Estimates, from a fitted model

Columns: ML-estimated thermal conductivity [W m⁻¹ K⁻¹]; ML-estimated Debye characteristic temperature [K]; ML-estimated bulk modulus [GPa]
Zr₃Pt₃As₄, 3.31 281 155
NaAg₂Br₃, 0.331 148 26.1
TiCoP, 11.1 617 201
Cs₉Ag₉As₂O₁₄, 0.65 148 26.9
Cr₈Se₃.₇O₁₁.₃, 5.5 467 128
magnesium germanium diphosphide (MgGeP₂), 21.5 400 71
Mn₀.₄Re₀.₆O₂, 7.7 475 192
Ru3NiBi8, 2.31 166 81
Y₂P₇Rh₁₂, 6.1 352 201
RbMg₃Cd₃Ag₅Te₉, 0.474 153 31.0
NbBi3O7 [C2221], 0.85 296 74
K6Rb3Ga2F15, 1.24 287 33.1
Na₂B₂O₅, 2.47 429 42.0
GeLi₂Ni, 48.6 377 74
ErBiO₃, 1.51 287 89
H₆OSn₂ [P4₃2₁2], 2.76 194 8.1
Li₁.₈₅Ag₀.₁₅O₂, 3.55 557 64
PbPF₇, 0.95 255 38.2
Tl₃InS₆, 0.62 161 26.2
LaLuSe₃ [Cmcm], 1.23 222 66
Ca₃GaSb₃, 1.48 246 41.3
ZrO₅, 3.43 363 52
GaPtCo₂ [Fm3̄m], 44.1 314 223
LiI₀.₇₅Br₀.₂₅O₃ [P6₃], 0.92 288 36.4